Neural-network predictions for materials that may not exist (not first-principles results).

When La3AgIn2 [#164] is calculated with ML-r²SCAN, the ħω_p is 2.37 eV.